Predictions of a model fitted to DFT for possibly hypothetical materials:

- Ge solute in W at 900 K: ML-r²SCAN Gibbs energy of GB segregation -1.47 eV